Estimates, from a fitted model

Columns: ML-estimated highest phonon frequency [wavenumbers]; ML-estimated thermal conductivity [W/mK]; ML-estimated shear modulus [GPa]; ML-estimated enthalpy of formation [eV per atom]
In$_{0.25}$Sb$_{1.75}$MoO$_6$ | 910, 1.7, 29, -1.7
FeH2S2 | 2400, 3.5, 16, -0.36
Cs$_2$N$_2$Pt | 1100, 1.8, 12, -0.26
Hg$_2$MnMoO$_6$ | 830, 1.4, 27, -1.5
Rb$_2$AgBiCl$_6$ (rubidium silver bismuth chloride) | 280, 0.43, 9, -1.5
Ba$_9$Ni$_3$S$_{30}$Ta$_6$Yb$_2$ | 440, 0.78, 26, -1.7
Ba$_9$Cl$_3$Na$_3$O$_{25}$Ru$_2$ | 930, 1.3, 29, -2.0
Ta2O | 460, 17, 120, -1.4
F$_9$O$_6$Sc$_2$WY$_3$ | 830, 1.9, 49, -3.8
Bi$_{1.33}$Sb$_{0.67}$Te$_3$ | 150, 1.2, 19, -0.15
MgF (magnesium monofluoride) | 380, 38, 41, -2.7
Ce0.94Ho0.06Te [Fm-3m] | 150, 4.7, 24, -1.7
In1.93Ga0.07O3 | 660, 8, 65, -1.9
KO$_8$ScTe$_3$ | 800, 1.3, 21, -1.8
K3SrV5O15 [Cmme] | 990, 1.7, 20, -2.5
Ag3Ge | 170, 48, 28, 0.03
Li2MgI4O14 | 870, 1.4, 24, -0.9
La$_2$O$_5$Zr | 690, 3.2, 61, -3.8
Cd$_3$ClO$_3$Te | 600, 1.4, 18, -1.2
PrNbO$_4$ (praseodymium niobate) | 810, 2.8, 51, -3.4
NdSiS | 380, 5.4, 49, -1.6
NaO$_4$Si$_2$ | 1100, 3.7, 41, -3.0
SrMg2P2 [P-3m1] | 320, 6.8, 42, -1.1
Bi$_2$Br$_6$F$_3$Rb$_3$ | 340, 0.31, 9, -1.7
FeSnF7 | 650, 3.8, 26, -2.6
AlLaO [I4$_1$md] | 490, 13, 45, -2.2
Ba2CoWS6 | 440, 0.79, 27, -1.4
C$_2$N$_{10}$Sr$_{11}$ | 1700, 2.1, 22, -0.8
Te$_{0.8}$S$_{0.2}$ | 250, 1.3, 14, 0.00
RbLaSiS4 | 550, 1.0, 15, -1.7
Br$_4$Tl$_2$Zn | 180, 0.40, 6.7, -1.0
Ag$_5$Mg$_4$ [Pbam] | 240, 100, 25, -0.16